ML-r2SCAN+U predicts that tetragonal barium iron sulfide (Ba3Fe2S6) [I4/mmm, no. 139] has a splitting between the lowest CB and the next like-spin CB of 0.1 eV. ML-r2SCAN+rVV10 shifted to the HSE06 gap gives monoclinic CaBrI [C2/m, no. 12] a refractive index in the long-wavelength limit of 1.8. ML-r²SCAN gives Co8CuNi5Sb3Pd [Cmm2] an rms electron group velocity at EF of 3.2 ×10⁵ m/s. ML-r²SCAN gives cubic tungsten nickel oxide (W6Ni6O) [Fd-3m, no. 227] an interband part of Im ε(ω) at a photon energy of 2 eV of 30.